Surrogate-model predictions for real and hypothetical materials (not first-principles results):

According to ML-r²SCAN, rhombohedral Y12TbSb2Te3P6 (R-3m) has a phonon-limited resistivity at 300 K of 36.7 μΩ cm.

According to an ML model of a learned potential, amorphous GaGeTeS (atomic ratio Ga:Ge:Te:S = 4:20:56:20) has a density of 4.79 g/cm³.